crystal, functional, band offset CBM(film) − CBM(substrate) [eV]
Ca₂Ge (100) (Pnma)/GaAs (110) (F4̄3m) junction, ML-r2SCAN+rVV10 with HSE06 band edges, -0.08